Machine-learning estimates, not calculations

At the surrogate r2SCAN+rVV10 level, a cubic LaSb(100)/trigonal Rb2PtC2(10-10) stack (remark: this method failed a lab check: work of separation) shows an interfacial work of separation of 0.26 J m⁻².

At the surrogate r2SCAN+rVV10 level, a CsCl-type PrCd(100)/cubic CuI(100) stack (remark: this method failed a lab check: work of separation) shows an interfacial work of separation of 1.86 J m⁻².

According to surrogate r2SCAN+rVV10, Im-3m Mo(110) on Pbam Ru5Si3(010) has an interfacial work of separation of 4.93 J m⁻².

According to surrogate r2SCAN+rVV10, P63/mmc Nb2GaC(0001) on I222 Ag2BaSnS4(010) (remark: this method failed a lab check: work of separation) has an interfacial work of separation of 2.94 J m⁻².